Task: estimate the ML-r²SCAN result for monoclinic Sn2Ga2O5 [#14].
Answer: effective mass of electrons 0.6 mₑ

Task: estimate the ML-r²SCAN+rVV10 result for monoclinic InYTe2 [#12].
Answer: effective mass of electrons 0.5 mₑ

Task: estimate the ML-r²SCAN+rVV10 result for triclinic AgCuLiCs4P5 [#2].
Answer: effective mass of electrons 1.0 mₑ

Q: What does ML-HSE06 with spin-orbit coupling where it matters, over all directions give for orthorhombic In5LaSe3Te6 [#26] (carriers: electrons)?
A: The effective mass of electrons is 0.26 mₑ.